Predictions of a model fitted to DFT for known or invented materials (not first-principles results).

ML-DFT-r2SCAN run on BaCaCdBi₂ in Cmc2₁, orthorhombic finished: hole mass = 0.246 m_e